# Output of a DFT surrogate for known or invented materials (not first-principles results)

Q: What does ML-r2SCAN+rVV10 give for R-3m Ba3V2O8(0001) on Fm-3m PbS(110), fit 3 (remark: this method failed a lab check)?
A: The work of separation is 0.44 J/m².

Q: What does ML-r2SCAN+rVV10 give for the monoclinic ZrTe3(001)/cubic BaZrO3(100) interface (remark: this method failed a lab check)?
A: The work of separation is 0.44 J/m².

Task: estimate the ML-r2SCAN+rVV10 result for I4/mmm Pt2Si(100) on P63/mmc Mg(0001) (remark: this method failed a lab check).
Answer: work of separation 2.69 J/m²

Q: What does ML-r2SCAN+rVV10 give for Pm-3m YMg(100) on Im-3m V(110) (remark: this method failed a lab check)?
A: The work of separation is 2.79 J/m².

Task: estimate the ML-r2SCAN+rVV10 result for P-6m2 WN(10-12) on Fm-3m Li2Te(111) (remark: this method failed a lab check).
Answer: work of separation 1.28 J/m²

Task: estimate the ML-r2SCAN+rVV10 result for the tetragonal CdSnAs2(100)/mullite-type Bi2Al4O9(100) interface (remark: this method failed a lab check).
Answer: work of separation 0.66 J/m²

Q: What does ML-r2SCAN+rVV10 give for the tetragonal Sn(100)/tetragonal SnO2(100) interface (remark: this method failed a lab check)?
A: The work of separation is 0.88 J/m².

Q: What does ML-r2SCAN+rVV10 give for Fm-3m Al(111) on R-3m NiBr2(0001) (remark: this method failed a lab check)?
A: The work of separation is 0.33 J/m².

Q: What does ML-r2SCAN+rVV10 give for the fcc Cu(110)/trigonal SiO2(10-11) interface, fit 2 (remark: this method failed a lab check)?
A: The work of separation is 1.92 J/m².

Task: estimate the ML-r2SCAN+rVV10 result for the TiSi2(010) [Fddd]/trigonal HfSe2(0001) interface (remark: this method failed a lab check).
Answer: work of separation 0.57 J/m²

Task: estimate the ML-r2SCAN+rVV10 result for the orthorhombic LaFeO3(100)/orthorhombic PtSi(101) interface, fit 3 (remark: this method failed a lab check).
Answer: work of separation 1.72 J/m²

Q: What does ML-r2SCAN+rVV10 give for the orthorhombic Ca2Sn(100)/cubic CdS(110) interface (remark: this method failed a lab check)?
A: The work of separation is 1.36 J/m².